# Neural-network predictions for real and hypothetical materials

CaSiN₂ (space group P2₁/c, no. 14), In atom occupying a Ca lattice site | ML-hybrid DFT (HSE06) (remark: further charges may be stable) | (0/-1) charge transition level above the VBM: 2.6 eV
amorphous Ge25Ga75 | ML-hybrid DFT (HSE06) (remark: a learned potential made the glass) | estimated band gap (tail states excluded): 1.8 eV
BeInBS4 (space group I-4) | ML-r²SCAN+rVV10 | effective mass (holes): 1.1 mₑ
ZnP₂ (space group C2/c, no. 15) | ML-DFT (r2SCAN) | electronic part of the relative permittivity at the r²SCAN level: 10